Estimated by a model fitted to DFT

The nearest-neighbour pair of substitutional Sn on the Ga site and W on the Ga sublattice in monoclinic Ga2O3 was studied in ML-predicted HSE06, where its pair binding energy for a Fermi level at the host's own trapped hole's level equals -1.04 eV. A nearest-neighbor pair of W on the Al site and Ga substituting for O in alpha-Al2O3 [R-3c] was studied in estimated HSE06, where its binding energy of the neutral pair equals 3.47 eV. Within surrogate HSE06, a complex of tin replacing an aluminum atom and an extra, interstitial sodium atom in wurtzite AlN is found to have a binding energy when E_F lies at the valence band's top of -0.5 eV. Within surrogate HSE06, the nearest-neighbour pair of Y occupying one Si site and a single F atom replacing O in α-quartz SiO2 is found to have a complex binding energy, F_O(+1) + Y_Si(+1) → F_O–Y_Si(+2) of 1.1 eV. Be on the Si site beside Al in place of one Si atom in 3C-SiC was studied in surrogate HSE06, where its binding energy for all-neutral constituents equals 0.19 eV. A nearest-neighbor pair of interstitial O and an extra, interstitial Mn atom in ZnTe [F-43m] was studied in surrogate HSE06, where its binding energy (Fermi level at mid-gap) equals 0.4 eV. Within surrogate HSE06, Li on the Ga sublattice in the first coordination shell of one Ca atom in place of a host Ga atom in InGaZnO4 [P2/m] (an ordered alloy) is found to have a binding energy (positive if they attract) (Ca_Ga(0) + Li_Ga(+1) → Ca_Ga–Li_Ga(+1)) of 1.23 eV. Within surrogate HSE06, the F interstitial and the Zr-on-Al substitution on neighbouring sites in rhombohedral LaAlO3 is found to have a binding energy (positive if they attract) (Zr_Al(+1) + F_i(-1) → Zr_Al–F_i(0)) of 0.61 eV. Within estimated HSE06, a nearest-neighbor pair of Mg on the Ti site and Li replacing a Ti atom in anatase TiO2 [I41/amd] is found to have a pair binding energy at total charge -5 of -0.58 eV. The nearest-neighbour configuration of an interstitial Cr atom and a vacancy left by a missing O atom in MgO [Fm-3m] was studied in surrogate HSE06, where its E_B (neutral) equals 1.2 eV. The Mn_Sn substitutional defect in the first coordination shell of a single Nb atom replacing Sn in romarchite (SnO) was studied in ML-estimated HSE06, where its binding energy (positive if they attract) (Mn_Sn(-1) + Nb_Sn(+1) → Mn_Sn–Nb_Sn(0)) equals 0.4 eV. Within surrogate HSE06, a complex of gallium at a silicon site and a phosphorus atom occupying a silicon site in silicon is found to have a reaction energy gain for Ga_Si(-1) + P_Si(+1) → Ga_Si–P_Si(0) of 0.78 eV. The Ba_Ga-P_N pair in wurtzite GaN was studied in ML-predicted HSE06, where its binding energy of the +4 complex equals 1.92 eV. A Cl_O substitution paired with interstitial chromium in monoclinic ZrO2 was studied in ML-predicted HSE06, where its binding energy (positive if they attract) (Cl_O(+2) + Cr_i(+3) → Cl_O–Cr_i(+5)) equals -0.66 eV. Within estimated HSE06, a P atom occupying a Hf site beside B replacing a Hf atom in ferroelectric orthorhombic HfO2 is found to have a reaction energy gain for B_Hf(-3) + P_Hf(-3) → B_Hf–P_Hf(-6) of 0 eV. N on the C site next to Nb substituting for C in cubic diamond (C) was studied in ML-estimated HSE06, where its binding energy (positive if they attract) (Fermi level at the valence band's top) equals 0.42 eV. The Mg_Ga-O_P complex in zinc-blende GaP [F-43m] was studied in ML-estimated HSE06, where its stabilization energy of the pair in Mg_Ga(-1) + O_P(-1) → Mg_Ga–O_P(-2) equals 0.51 eV. Within ML-HSE06, the Al_W-H_i pair in bulk 2H-WS2 is found to have a E_B (neutral) of 1.99 eV. Within estimated HSE06, a Lu atom occupying a Be site beside an As atom occupying an O site in bromellite (BeO) is found to have a pair binding energy at total charge +1 of 0.76 eV. P on Ge's site next to interstitial vanadium (V, which isn't a vacancy) in diamond-cubic Ge [Fd-3m] was studied in ML-predicted HSE06 hybrid DFT, where its E_bind for P_Ge^{+} + vanadium_i^{+} -> (P_Ge–vanadium_i)^{2+} (energy released on pairing) equals -0.14 eV. Within ML-predicted HSE06, Cu on In's site next to Hf on In's site in bixbyite In2O3 [Ia-3] is found to have a binding energy for all-neutral constituents of 1.84 eV. Within surrogate HSE06, a vacancy of P next to interstitial Cu in ZB InP is found to have a complex binding energy for total charge 0 of 0.97 eV. Within ML-predicted HSE06, the Ba_La-Mo_La pair in hexagonal La2O3 is found to have a fixed-charge binding energy for Ba_La(-1) + Mo_La(-2) → Ba_La–Mo_La(-3) of -0.07 eV. Within ML-HSE06, In on Zn's site next to Ti on Zn's site in wurtzite ZnO is found to have a binding energy (attraction positive) for In_Zn(+1) + Ti_Zn(+1) → In_Zn–Ti_Zn(+2) of -0.46 eV. Within surrogate HSE06, one Cl atom in place of a host N atom with the As_N substitutional defect as its nearest neighbour in h-BN [P63/mmc] is found to have a binding energy in the neutral charge state of 0.58 eV. Y substituting for Hf beside La in place of one Hf atom in hafnon (HfSiO4) was studied in surrogate HSE06, where its defect-pair binding energy for La_Hf(+1) + Y_Hf(-1) → La_Hf–Y_Hf(0) equals 0.29 eV. Ni in place of one W atom next to a H atom at an interstitial site in 2H-WSe2 was studied in estimated HSE06, where its binding energy (positive if they attract) (Ni_W(0) + H_i(+1) → Ni_W–H_i(+1)) equals 0.22 eV. A complex of As occupying one N site and substitutional Be on the Si site at nearest-neighbour separation in β-Si3N4 was studied in ML-predicted HSE06, where its binding energy, neutral complex from neutral partners equals 3.65 eV. Within ML-predicted HSE06, phosphorus at a silicon site beside gallium replacing a nitrogen atom in orthorhombic Si2N2O is found to have a binding energy (positive if they attract) (Fermi level at mid-gap) of 1.37 eV. Within surrogate HSE06, the Ge_Sn substitutional defect immediately neighbouring Si substituting for Sn in rutile SnO2 [P42/mnm] is found to have a binding energy (positive if they attract) (between neutral defects) of 0.06 eV. A complex of one Si atom in place of a host As atom and the Fe_Ga substitutional defect at nearest-neighbour separation in zinc-blende GaAs was studied in ML-predicted HSE06, where its binding energy of the -2 complex equals -0.49 eV. Within surrogate HSE06, a Mg atom occupying a Cd site paired with a Ta_Cd substitution in sphalerite-type CdTe is found to have a stabilization energy of the pair in Mg_Cd(0) + Ta_Cd(+1) → Mg_Cd–Ta_Cd(+1) of 0.05 eV.